Source of all values: a machine-learned model estimating the named method's output, not calculations or measurements. Some random noise has been added.

The short answer is that the estimated HSE binding energy (neutral pair from neutral constituents, isolated defects minus complex) for a Pd–F defect pair (Pd$_\text{Ge}$–F$_\text{Si}$) in zinc-blende SiGe (alloy with ordered site occupancy) is about 2.3 eV.
What does estimated HSE give for the complex binding energy (energy released on pairing) for neutral pair from neutral constituents of a defect pair of a vanadium interstitial and a F interstitial in rutile GeO₂ (P4₂/mnm, No. 136)? 4.2 eV.
We consider the Mn_i defect at the interface that SiGe(001) forms with a-Al0.9Mg0.1O1.45 (remark: an idealized interface; a learned potential made the glass), for which the estimated r²SCAN best-site segregation energy (interface minus semiconductor interior) is 0.05 eV.
For the segregation energy (minimum dopant energy over interface sites minus its energy within the semiconductor) for an interface between Ir2Si and Si(111) containing one S atom in an interstitial position (remark: an idealized interface), the estimated r²SCAN value is about -2.0 eV.
Here the segregation energy (best interface site versus semiconductor bulk, negative values favour pile-up) for the NbO (relaxed from COD 1010410)/Si(111) interface with C occupying one Si site (remark: an idealized interface) is given by estimated r²SCAN as about -0.77 eV.
If estimated r²SCAN is used for Sc5Si3 on Ge(001) with B occupying one Ge site at the interface (remark: an idealized interface), the resulting dopant segregation energy is -0.5 eV.
For a vacancy decorated with one Zn and one B on adjacent substitutional sites in germanium (Ge), the estimated HSE total complex binding energy (summed formation energies of the neutral constituents minus that of the neutral cluster) is 1.2 eV.
Evaluating the pair binding energy (neutral defects, > 0 is attractive) for a complex of a chromium-for-nitrogen substitution and vanadium at an interstitial site in orthorhombic N$_2$OSi$_2$ (Cmc2$_1$) with estimated HSE gives about 4.4 eV.
Here the association energy (> 0 is attractive) for neutral defects for a vacancy of O next to a vacancy of Si in HfSiO4 (I41/amd) is given by estimated HSE as about 6.7 eV.
The pair binding energy (neutral defects, positive if bound) for a tellurium-for-oxygen substitution next to an arsenic-for-oxygen substitution (Te_{O}–As_{O}) in bromellite (BeO), according to estimated HSE, is 2.0 eV.
Property: binding energy (positive if they attract) (between neutral defects); system: manganese on the tin site next to yttrium on the tin site in α-tin monoxide (P4/nmm); estimated HSE value: about 0.1 eV.
Our estimated HSE estimate of the binding energy (positive if they attract) (between neutral defects) for substitutional Al neighboring interstitial Ni in diamond cubic Si is about 1.3 eV.
For the relaxed adhesion energy (work per area to split the interface, minimized over which surface keeps the impurity) for Nb(110) bonded to Ta-terminated TaN(0001) (tungsten carbide structure) with 12.4 atoms of O per square nanometre in between (remark: not checked against measurements), the estimated r²SCAN value is 1.49 J/m2.
In the estimated r²SCAN description of one C atom in place of a host Si atom in the interfacial region of YSn3/SiGe(001) (remark: an idealized interface), the minimum segregation energy (interface minus semiconductor interior, at the most favourable site) is -0.89 eV.
In the estimated HSE description of an adsorbed Ti atom as a nearest neighbour of the Ru adatom in single-layer WS2, the defect-pair binding energy (all species neutral, positive for attraction) is 3.25 eV.
Our estimated HSE estimate of the binding energy Eb for neutral pair from neutral constituents (positive means attraction) for the complex formed by the O self-interstitial and a Ni dopant on a Zr site in ZrSiO₄ (zirconium silicate) (I4₁/amd) is about 1.05 eV.
In this work, the binding energy (positive if they attract) (between neutral defects) for interstitial Zr paired with interstitial Cr (Zr$_{\mathrm{i}}$–Cr$_{\mathrm{i}}$) in zinc blende SiGe (modeled as an ordered alloy) at the estimated HSE level is 0.67 eV.
